Machine-learning estimates for materials that may not exist (not calculations):

With ML-r2SCAN+rVV10, we obtain for P43212 SiO2(100) on an I41/amd YSi2(001) substrate (remark: this method failed a lab check) a work of separation of 2.13 J/m².
With ML-r2SCAN+U, we obtain for the (20-1) surface of Zr3Ta3Fe4Sb3O24 (space group P21) (from the bulk band edges) an ionization potential of 6.25 eV.
With ML-r2SCAN meta-GGA, we obtain for amorphous Hf95Zr5 oxynitride with 79% N (remark: a learned potential made the glass) a static k value of 26.6.
With ML-HSE06 hybrid DFT, we obtain for C42H22N8O2 (space group C2) an estimated electronic band gap of 1.61 eV.
With ML-r2SCAN meta-GGA, we obtain for Si0.72Al0.15Ta0.13O1.28N0.47 glass (remark: a learned potential made the glass) a formation energy per atom of -2.34 eV atom⁻¹.
With ML-HSE06 hybrid DFT, we obtain for K2CoCl4F2 (space group C2/m) an estimated electronic band gap of 1.64 eV.
With ML-r2SCAN+rVV10, we obtain for amorphous Ta69Si27Ti4 oxide (remark: a learned potential made the glass) a tensile modulus of 82 GPa.
With ML-r2SCAN meta-GGA, we obtain for a single titanium impurity atom in face-centered cubic platinum an enthalpy of dissolution of the solute from its elemental form of -4.15 eV.
Calculations on Rh7Ir5 (space group Cmmm) with ML-r2SCAN meta-GGA yield a Drude plasma frequency of 8.17 eV.
With ML-r2SCAN+rVV10, we obtain for Hf2Se5S(10-3) (space group Pm) a surface energy γ of 0.36 J/m².
Calculations on NaCuGeSe3 (space group P2221) with ML-r2SCAN meta-GGA yield an isotopically pure average lattice thermal conductivity at 300 K (r2SCAN, BTE) of 1.02 W/m-K.
Calculations on ZnCd3HCl7(0001) (space group R-3m) with ML-r2SCAN+rVV10 yield an ionization potential of 7.73 eV.
Calculations on ZnAl2TeS3 (space group P1) with ML-r2SCAN meta-GGA yield a shear modulus G of 27.5 GPa.
Calculations on K4Rb5Na6Bi5 (space group P-42m) with ML-r2SCAN+rVV10 yield a CBM effective mass of 0.129 m₀.
With ML-r2SCAN meta-GGA, we obtain for the (001) surface of Ca3Pt2Zn (space group Pnma) a workfunction of 2.97 eV.
With ML-r2SCAN meta-GGA, we obtain for Fe2ZnAs3P2 (space group P21/c) a shear modulus G of 94 GPa.